ML-DFT-r2SCAN predicts that Y4AlGaSi6Ir8 [No. 115] has an E_coh per atom of 6.5 eV atom⁻¹.